According to ML-r²SCAN, tetragonal Sc4CuIr2Ge in No. 123 has a reflectance (633 nm) of 45.4 %.
According to ML-r²SCAN, tetragonal Y10Hf3In6GaCu3 in No. 123 has a reflectance (633 nm) of 53.9 %.
According to ML-r²SCAN, orthorhombic Ca3Ag2 in No. 71 has a reflectance (633 nm) of 76.4 %.
At the ML-r²SCAN level, La4Au2N in Cmce shows a reflectance (633 nm) of 54.9 %.
At the ML-r²SCAN level, tetragonal ZrAg4 in No. 87 shows a reflectance (633 nm) of 57.1 %.
According to ML-r²SCAN, trigonal YMgPt2Zn2 in No. 164 has a reflectance (633 nm) of 66.5 %.
At the ML-r²SCAN level, hexagonal Cu6Au5Si in No. 187 shows a reflectance (633 nm) of 74.3 %.
At the ML-r²SCAN level, monoclinic Zr2Ir2Ge3 in No. 12 shows a reflectance (633 nm) of 51.0 %.
According to ML-r²SCAN, hexagonal YHgSn in No. 186 has a reflectance (633 nm) of 55.7 %.
According to ML-r²SCAN, Ba2AuGa3Ca4 in P-4b2 has a reflectance (633 nm) of 54.1 %.
At the ML-r²SCAN level, trigonal ZrCuAl4 in No. 164 shows a reflectance (633 nm) of 58.8 %.
According to ML-r²SCAN, rhombohedral Ti2SbTe in No. 166 has a reflectance (633 nm) of 40.7 %.